aluminum antimonide/In₀.₂₅Al₀.₇₅As₀.₆₂₅Sb₀.₃₇₅ interface on a (001) GaSb substrate
functional: ML-HSE06 + SOC
remark: this method failed a lab check
conduction-band edge of In₀.₂₅Al₀.₇₅As₀.₆₂₅Sb₀.₃₇₅ above that of AlSb: -0.34 eV

Zn₀.₆₈₇₅Hg₀.₃₁₂₅S/Al₀.₅In₀.₅P interface on a (110) Al₀.₄₃₇₅Ga₀.₅₆₂₅As₀.₅₆₂₅Sb₀.₄₃₇₅ substrate
functional: ML-HSE06 + SOC
remark: this method failed a lab check
conduction-band edge of In₀.₅Al₀.₅P above that of Hg₀.₃₁₂₅Zn₀.₆₈₇₅S: 0.80 eV

Cd₀.₇₅Zn₀.₂₅Se/zinc selenide interface on a (110) Ge substrate
functional: ML-HSE06 + SOC
remark: this method failed a lab check
conduction-band edge of ZnSe above that of Zn₀.₂₅Cd₀.₇₅Se: 0.57 eV

In₀.₅₆₂₅Al₀.₂₅Ga₀.₁₈₇₅As/GaSb₀.₉₃₇₅As₀.₀₆₂₅ interface on a (001) In₀.₈₇₅Al₀.₁₂₅As substrate
functional: ML-HSE06 + SOC
remark: this method failed a lab check
conduction-band edge of GaAs₀.₀₆₂₅Sb₀.₉₃₇₅ above that of In₀.₅₆₂₅Al₀.₂₅Ga₀.₁₈₇₅As: 0.55 eV